Surrogate-model predictions

GaN, diffusion of interstitial Ta, charge state 0 / surrogate hybrid DFT (HSE06) / migration barrier 1.44 eV
AlAs, diffusion of interstitial Ga, charge state +3 / ML-estimated hybrid DFT (HSE06) / migration barrier 1.26 eV
SiC in P6_3mc, No. 186, migration of the Hf_C–Va_C pair, 4H, charge state 0 / estimated hybrid DFT (HSE06) / migration barrier 5.23 eV
Cu2O in Pn-3m, No. 224, diffusion of interstitial Al, cuprite, charge state +1 / ML-predicted DFT (r2SCAN) / migration barrier 0.83 eV
ZrSiO4 in I4_1/amd, No. 141, diffusion of interstitial Br, zircon-type, charge state +3 / ML-DFT (r2SCAN) / migration barrier 1.09 eV
GaP, migration of the F_P–Va_P pair, charge state +1 / ML-predicted hybrid DFT (HSE06) / migration barrier 2.63 eV
BAs in F-43m, Cu migration by the vacancy mechanism, zinc-blende, on B's site, paired with a vacancy of B, charge 0 / ML-DFT (r2SCAN) / migration barrier 3.17 eV
BN in F-43m, No. 216, diffusion of interstitial Be, zinc-blende, charge state +2 / estimated DFT (r2SCAN) / migration barrier 1.56 eV
ZnO in P63mc, Se migration by the vacancy mechanism, wurtzite, on O's site, paired with a vacancy of O, charge 0 / ML-hybrid DFT (HSE06) / migration barrier 2.95 eV
GaSb, migration of the W_Ga–Va_Ga pair, charge state +2 / estimated DFT (r2SCAN) / migration barrier 1.86 eV
HfO2 in Pca2_1, No. 29, diffusion of interstitial Br, polar orthorhombic, charge state +3 / ML-DFT (r2SCAN) / migration barrier 1.7 eV
HfSiO4 in I4_1/amd, No. 141, migration of the Ga_O–Va_O pair, zircon-type, charge state +1 / ML-predicted DFT (r2SCAN) / migration barrier 3.06 eV
Sc2O3 in Ia-3, No. 206, diffusion of interstitial F, bixbyite, charge state +1 / estimated DFT (r2SCAN) / migration barrier 2.27 eV
In2O3 in Ia-3, P migration by the vacancy mechanism, bixbyite, on O's site, paired with a vacancy of O, charge +1 / estimated hybrid DFT (HSE06) / migration barrier 2.13 eV
AlN, diffusion of interstitial Mn, charge state +3 / ML-predicted DFT (r2SCAN) / migration barrier 2.15 eV
Al, migration of the Fe_Al–Va_Al pair / ML-estimated DFT (r2SCAN) / migration barrier 1.07 eV
GaAs in F-43m, Cu migration by the interstitial mechanism, zinc-blende, charge 0 / ML-predicted DFT (r2SCAN) / migration barrier 0.32 eV
Ge, diffusion of interstitial Ta, charge state 0 / estimated hybrid DFT (HSE06) / migration barrier 1.83 eV
TiSi2 in Fddd, No. 70, diffusion of interstitial O, C54 / ML-estimated DFT (r2SCAN) / migration barrier 0.97 eV
TiO2 in P4_2/mnm, No. 136, diffusion of interstitial As, rutile, charge state +1 / surrogate DFT (r2SCAN) / migration barrier 0.73 eV
C in Fd-3m, No. 227, migration of the Pd_C–Va_C pair, diamond-cubic, charge state +1 / ML-DFT (r2SCAN) / migration barrier 8.52 eV
ordered In0.5Ga0.5As in P-4m2, No. 115, diffusion of interstitial W, ordered zinc-blende, charge state +1 / surrogate hybrid DFT (HSE06) / migration barrier 0.82 eV
Si in Fd-3m, Sc migration by the interstitial mechanism, diamond-cubic, charge +3 / ML-estimated hybrid DFT (HSE06) / migration barrier 1.43 eV
InP in F-43m, Bi migration by the interstitial mechanism, zinc-blende, charge +1 / ML-estimated DFT (r2SCAN) / migration barrier 0.98 eV